Neural-network predictions for known or invented materials

Ni2CrWO6 (P2_1/c) by ML-r2SCAN+U → predicted band gap 1.3 eV
Ni2FeS4 (Fd-3m) by ML-DFT (PBEsol) → resistivity at 300 K 60 μΩ cm
Ca4La5In5Rh3 (P4mm) by ML-DFT (r2SCAN) → predicted band gap 0.0 eV
Pd5SnSi (P4/mmm) by ML-DFT (r2SCAN) → plasma frequency 3.7 eV
face-centered cubic Au, Al at infinite dilution by ML-DFT (r2SCAN) → heat of solution from its element -0.8 eV
Na6TiAl2O8 (Cm) by ML-r2SCAN+U → hole mass 11 m_e
CuAu3(110)/trigonal SiO2(10-10) interface by ML-r2SCAN+rVV10 (remark: this method failed a lab check) → work of separation 1.9 J/m²
AlAs0.875P0.125/In0.1875Al0.25Ga0.5625As0.4375P0.5625, (001) orientation, at the in-plane lattice constant of GaAs by ML-HSE06 + SOC (remark: this method failed a lab check) → hole barrier from the first layer into the second -0.3 eV
Fm-3m Th(111) on P6/mmm CoSn(0001) by ML-r2SCAN+rVV10 (remark: this method failed a lab check) → work of separation 3.6 J/m²
Fe2ZnAl (P4/mmm) by ML-DFT (r2SCAN) → formation energy -0.1 eV per atom
Ag7PSe6 (P213), (100) surface, from the bulk band edges by ML-hybrid DFT (HSE06) → ionization potential 5.9 eV
SrCl2(111) on ScAlN2(110) [wurtzite (10-10)] by ML-r2SCAN+rVV10 with HSE06 band edges → valence offset (film less substrate) -2.2 eV
crystalline MoOs/amorphous HfO2 interface by ML-DFT (r2SCAN) (remark: a learned potential made the glass; this method failed a lab check) → effective work function 4.3 eV
Sc2S3 (Fddd), S vacancy (V(S)) by ML-r2SCAN+rVV10 with HSE06 band edges (remark: further charges may be stable) → transition level above valence band (+1/0) 2.0 eV
Ba2LuNiO6 (Fm-3m) by ML-DFT (PBEsol) → resistivity at 300 K 55 μΩ cm
Rh4Pd2Pt (Pmm2) by ML-DFT (r2SCAN) → plasma frequency 5.8 eV
1L SnS on a VSe2 electrode by ML-r2SCAN+rVV10 → unrelaxed work of separation 0.4 J/m²
AgCuCdSiSe4 (I-4), Ag vacancy by ML-r2SCAN+rVV10 with HSE06 band edges (remark: further charges may be stable) → transition level above valence band (0/-1) 0.0 eV
SrZnO2(001) on SrZn2As2(0001) by ML-r2SCAN+rVV10 with HSE06 band edges → valence offset (film less substrate) -2.8 eV
Sc3Ru7P4 (C2/m) by ML-DFT (r2SCAN) → shear modulus 97 GPa
Rb7NaSn7IrS20(2-1-16) (R-3), from the bulk band edges by ML-hybrid DFT (HSE06) → ionization potential 5.4 eV
Mo2Fe (I4/mcm), neutral Fe vacancy, Fe-rich by ML-DFT (r2SCAN) → formation energy 2.3 eV
V2WO8 (Cm), Si substitutional on vanadium (Si(V)) by ML-r2SCAN with HSE06 band edges (remark: further charges may be stable) → transition level above valence band (0/-1) 1.4 eV
K4BN2Cl (C2/m) by ML-r2SCANh → static dielectric constant 7